Estimates, from a fitted model

Columns: ML-estimated energy gap [eV]; ML-estimated atomic volume Ω [Å³/atom]
Cu2Cd0.3Mg0.7SnS2Se2: 1.32, 22.3
Rb3Sb2Cl9: 2.80, 31.8
K2SeI6: 1.32, 39.9
BaSm2Se4: 2.14, 29.1
Cs2Sn0.98Ga0.02I5.99: 1.24, 44.3
Cs2.85K0.15Zr2P5S18: 2.70, 27.2
K2Gd2Be3Sb2S12: 2.38, 23.2
GaRbGe3Se8: 2.20, 28.0
GaCdSbSe: 0.99, 28.1
Cs3Tb1.9La0.1Br9: 5.02, 36.8
LaAl2.1Ga0.9S6: 3.29, 21.9
Eu4S7: 1.60, 21.9
KNb0.95Ta0.05O3: 3.16, 13.03
Sr8.007Ge2.043Bi7.949Se6S18: 1.09, 26.3
BaRbAsS4: 2.93, 28.8
V1.96Ti0.04O5: 2.10, 12.86
Cs0.9Na0.1InSn2Se6: 1.89, 31.4
K2Ga2SiS6: 3.60, 24.7
NdGaH6: 2.76, 9.90
K4B9Se9: 2.70, 23.3
Cs2BaS6P2: 4.11, 29.7
Sn2AuI7: 1.61, 39.4
MgSnP2: 1.92, 24.7
Dy4Ge(TeO)4: 0.79, 21.4